Q: What does ML-HSE06 with spin–orbit coupling give for ZnSe0.4375Te0.5625/InAs0.0625P0.9375 on GaSb(001) (remark: this method failed a lab check)?
A: The band offset CBM(InAs0.0625P0.9375) − CBM(ZnSe0.4375Te0.5625) is -0.67 eV.

Task: estimate the ML-r2SCAN with HSE06 band edges result for Ge substituting for Si in monoclinic Ba2MgSi2O7 [C2/c] (in the growth that favours it most) (remark: further charges may be stable).
Answer: E_form (EF at midgap) 0.31 eV

Task: estimate the ML-r2SCAN+rVV10 with HSE06 band edges result for Co(0001) on top of HfO2(110) (polar orthorhombic hafnia structure).
Answer: electron barrier height 2.76 eV

Task: estimate the ML-r2SCAN+rVV10 result for a triclinic Ba2TiTa2MoO12(001) slab [P1].
Answer: specific surface energy 0.83 J m⁻²

Q: What does ML-r2SCAN+rVV10 with HSE06 band edges give for a MgF2(110)/AlAs(111)B stack, lattice match 2?
A: The band offset VBM(MgF2) − VBM(AlAs) is -6.22 eV.

Q: What does ML-r2SCAN meta-GGA give for a rhombohedral Hf2SiGa3(12-32) slab [R-3m]?
A: The specific surface energy is 1.38 J m⁻².

Q: What does ML-r2SCAN and r2SCAN+rVV10 give for tetragonal Cs2KAuCl6 [I4/mmm]?
A: The static εr is 6.36.

Task: estimate the ML-r2SCAN+rVV10 with HSE06 band edges result for a KrF2(101)/YScO3(110) stack.
Answer: band offset VBM(KrF2) − VBM(YScO3) -1.33 eV

Task: estimate the ML-r2SCAN+rVV10 with HSE06 band edges result for InSb(111)A contacted by CoSi2(111) (remark: this method failed a lab check).
Answer: electron barrier height -0.04 eV

Task: estimate the ML-DFT (PBEsol) result for the (130) surface of Ti4ZnN2 [Cmcm].
Answer: work function Φ 3.89 eV

Task: estimate the ML-r2SCAN meta-GGA result for a monoclinic Mg2Ta2O5(104) slab [C2/m].
Answer: VBM depth below vacuum 3.02 eV

Q: What does ML-HSE06 hybrid DFT give for an orthorhombic Ca2In2O5(110) slab [Ima2] (from the bulk band edges)?
A: The VBM depth below vacuum is 4.90 eV.

Q: What does ML-r2SCAN meta-GGA give for orthorhombic V3In2CoWO9 [Amm2]?
A: The shear modulus of elasticity is 66 GPa.

Q: What does ML-HSE06 with spin–orbit coupling give for the interface of Ga0.125In0.875As with AlSb on GaAs(001) (remark: this method failed a lab check)?
A: The band offset VBM(In0.875Ga0.125As) − VBM(AlSb) is -0.42 eV.

Q: What does ML-r2SCAN with HSE06's shift give for amorphous Sn80P14Bi6 oxide (remark: a learned potential made the glass; this method failed a lab check)?
A: The estimated optical band gap Eg from the Tauc plot is 2.73 eV.

Q: What does ML-r2SCAN+rVV10 give for Li(110) on top of N-terminated TaN(10−12) (tungsten carbide structure) (remark: this method failed a lab check)?
A: The work of interfacial separation per unit area is 2.39 J m⁻².

Q: What does ML-r2SCAN+rVV10 give for cubic Sc6Hg2Sb5Te3Pt2 [P2_13]?
A: The B0 is 80 GPa.

Q: What does ML-r2SCAN+rVV10 give for Bi4Si3O12(100) with a SnF3(100) overlayer (remark: this method failed a lab check)?
A: The interface separation energy is 0.70 J m⁻².

Q: What does ML-HSE06 with spin–orbit coupling give for the interface of Ga0.625Al0.375P with In0.125Al0.4375Ga0.4375P on In0.25Ga0.75As(001) (remark: this method failed a lab check)?
A: The band offset CBM(In0.125Al0.4375Ga0.4375P) − CBM(Al0.375Ga0.625P) is 0.07 eV.

Task: estimate the ML-r2SCAN+rVV10 result for bilayer GaN3H3O3 (remark: this method failed a lab check).
Answer: separation work 0.460 J m⁻²

Task: estimate the ML-r2SCAN meta-GGA result for a monoclinic In10Si2Ge9(12-1) slab [C2].
Answer: specific surface energy 0.72 J m⁻²

Task: estimate the ML-DFT-LDA result for a hexagonal GdYHg2(10-12) slab [P6_3/mmc].
Answer: work function Φ 3.65 eV

Q: What does ML-r2SCAN+rVV10 give for a rhombohedral Bi2ScTe4(02-21) slab [R-3m]?
A: The specific surface energy is 0.36 J m⁻².

Task: estimate the ML-r2SCAN+rVV10 result for NdS2(100) with a perovskite CaSnO3(010) overlayer (remark: this method failed a lab check).
Answer: interface separation energy 1.63 J m⁻²